Values estimated by a neural network (not simulated directly)

We ran ML-r2SCAN+rVV10 on Br4NaTl in P21/c and found that its effective mass of holes is 3 m0.